copper cadmium germanium sulfide (Cu2CdGeS4) (No. 31), (010) surface / ML-DFT-r2SCAN / estimated gap at face 0.81 eV
Sr3(BO3)As (P63/mmc), (0001) surface / ML-DFT-r2SCAN / estimated gap at face 0.15 eV
TlAlI4 (P21/c), (100) surface / ML-r2SCAN+rVV10 / estimated gap at face 3.68 eV
Al2PN (No. 122), (110) surface / ML-DFT-r2SCAN / estimated gap at face 1.95 eV
PbBiO(VO4) (No. 12), (110) surface / ML-DFT-r2SCAN / estimated gap at face 2.79 eV
dysprosium sesquisulfide (Dy2S3) (No. 164), (01-11) surface / ML-DFT-r2SCAN (remark: 4f levels left out) / estimated gap at face 2.44 eV
Sr4Sb2O (No. 139), (321) surface / ML-r2SCAN+rVV10 / estimated gap at face 0.85 eV
gallium(III) fluoride (GaF3) (No. 165), (11-20) surface / ML-DFT-r2SCAN / estimated gap at face 4.37 eV